# A fitted model's guesses for possibly hypothetical materials

According to ML-DFT (r2SCAN), tetragonal TaPd4Au4 (space group No. 139) has an estimated energy band gap of 0.00 eV.
At the ML-DFT (r2SCAN) level, orthorhombic Ni9Mn2Au (space group No. 59) shows an estimated energy band gap of 0.00 eV.
At the ML-r²SCAN+U+rVV10 level, monoclinic Fe3(AsO4)(OAt)6·3H2O (space group No. 12) shows an estimated energy band gap of 0.73 eV.
According to ML-DFT (r2SCAN), orthorhombic CaScNi2Ge2Au10 (space group No. 62) has an estimated energy band gap of 0.00 eV.
According to ML-DFT (r2SCAN), monoclinic Sr2BeN2 (space group No. 12) has an estimated energy band gap of 1.23 eV.
According to ML-r²SCAN+rVV10, orthorhombic ScCrGe2 (space group No. 55) has an estimated energy band gap of 0.00 eV.
According to ML-DFT (r2SCAN), monoclinic LaPdGa3 (space group No. 10) has an estimated energy band gap of 0.00 eV.
At the ML-r²SCAN+rVV10 level, triclinic SnAsO3(PO4) (space group No. 2) shows an estimated energy band gap of 3.83 eV.